According to ML-r²SCAN+rVV10, RuAl2(101)/HfSi(210) (remark: this method failed a lab check) has an ideal work of separation of 2.93 J m⁻².
At the ML-r²SCAN+rVV10 level, CdO(100)/MgSb2O6(001) (remark: this method failed a lab check) shows an ideal work of separation of 1.57 J m⁻².
At the ML-r²SCAN+rVV10 level, AlTi4N3(0001)/AlN(10-10) (remark: this method failed a lab check) shows an ideal work of separation of 3.28 J m⁻².
According to ML-r²SCAN+rVV10, NiSb(10-11)/hexagonal MoTe2(0001) (remark: this method failed a lab check) has an ideal work of separation of 0.88 J m⁻².
According to ML-r²SCAN+rVV10, Mo3Te4(11-20)/PdTe(10-10) (remark: this method failed a lab check) has an ideal work of separation of 0.57 J m⁻².
According to ML-r²SCAN+rVV10, Sr3GeO(010)/Cu2CdSnS4(001) (remark: this method failed a lab check) has an ideal work of separation of 1.45 J m⁻².
According to ML-r²SCAN+rVV10, Ca3SiO(110)/t-HfO2(001) (remark: this method failed a lab check) has an ideal work of separation of 1.35 J m⁻².
At the ML-r²SCAN+rVV10 level, Ba2HfS4(001)/hexagonal Si3N4(11-20) (remark: this method failed a lab check) shows an ideal work of separation of 1.51 J m⁻².
At the ML-r²SCAN+rVV10 level, CrN(100)/NbAs(001) (remark: this method failed a lab check) shows an ideal work of separation of 3.35 J m⁻².
At the ML-r²SCAN+rVV10 level, AuSn(0001)/Ag(111), fit 3 (remark: this method failed a lab check) shows an ideal work of separation of 1.89 J m⁻².
According to ML-r²SCAN+rVV10, ScGe(010)/Cu(100) (remark: this method failed a lab check) has an ideal work of separation of 2.40 J m⁻².
According to ML-r²SCAN+rVV10, InAs(110)/Ag2BaSnSe4(100) (remark: this method failed a lab check) has an ideal work of separation of 0.68 J m⁻².
According to ML-r²SCAN+rVV10, I4/mmm NbGa3(001) on Cmcm YSi(001), fit 2 (remark: this method failed a lab check) has an ideal work of separation of 2.21 J m⁻².
According to ML-r²SCAN+rVV10, R-3c InF3(10-14) on Pbam Ru5Si3(100) (remark: this method failed a lab check) has an ideal work of separation of 1.84 J m⁻².
According to ML-r²SCAN+rVV10, FeNi3(111)/Ba3Nb2O8(01-12), fit 2 (remark: this method failed a lab check) has an ideal work of separation of 0.98 J m⁻².
At the ML-r²SCAN+rVV10 level, Sr3P4(110)/GdBO3(001) [Pnma] (remark: this method failed a lab check) shows an ideal work of separation of 1.07 J m⁻².
At the ML-r²SCAN+rVV10 level, WO3(001)/ScNbO4(010) (remark: this method failed a lab check) shows an ideal work of separation of 0.55 J m⁻².
According to ML-r²SCAN+rVV10, P-3m1 MgO2H2(0001) on Cmc21 Zn2PN3(100) (remark: this method failed a lab check) has an ideal work of separation of 0.80 J m⁻².
At the ML-r²SCAN+rVV10 level, NiSb2(110)/rhombohedral MoS2(0001) (remark: this method failed a lab check) shows an ideal work of separation of 0.32 J m⁻².
At the ML-r²SCAN+rVV10 level, YGe3(010)/Sr2GeSe4(100), fit 2 (remark: this method failed a lab check) shows an ideal work of separation of 1.37 J m⁻².
According to ML-r²SCAN+rVV10, Ba2TiO4(001)/NaScO2(10-14) (remark: this method failed a lab check) has an ideal work of separation of 0.70 J m⁻².
At the ML-r²SCAN+rVV10 level, Bi(0001)/trigonal SiO2(01-11) (remark: this method failed a lab check) shows an ideal work of separation of 0.46 J m⁻².
At the ML-r²SCAN+rVV10 level, MgGeP2(100)/LaMg2(111) (remark: this method failed a lab check) shows an ideal work of separation of 2.45 J m⁻².
According to ML-r²SCAN+rVV10, La2TiO5(001)/CdP2(100) (remark: this method failed a lab check) has an ideal work of separation of 0.86 J m⁻².
According to ML-r²SCAN+rVV10, R-3m GaGeTe(0001) on Fd-3m Ge(110) (remark: this method failed a lab check) has an ideal work of separation of 0.29 J m⁻².
According to ML-r²SCAN+rVV10, CoSi2(110)/BaAg5(10-10) (remark: this method failed a lab check) has an ideal work of separation of 1.99 J m⁻².
According to ML-r²SCAN+rVV10, Li(110)/Pd2Si(0001) (remark: this method failed a lab check) has an ideal work of separation of 2.37 J m⁻².
According to ML-r²SCAN+rVV10, CaF2(111)/Ru(10-11) (remark: this method failed a lab check) has an ideal work of separation of 0.80 J m⁻².
According to ML-r²SCAN+rVV10, GdTaO4(001)/IrF3(01-12) (remark: this method failed a lab check) has an ideal work of separation of 2.06 J m⁻².
At the ML-r²SCAN+rVV10 level, GaP(110)/Sr(0001) (remark: this method failed a lab check) shows an ideal work of separation of 1.55 J m⁻².
At the ML-r²SCAN+rVV10 level, BAs(110)/Be2C(111) (remark: this method failed a lab check) shows an ideal work of separation of 0.55 J m⁻².
According to ML-r²SCAN+rVV10, ScPtSb(110)/Ba2SnO4(001) (remark: this method failed a lab check) has an ideal work of separation of 0.86 J m⁻².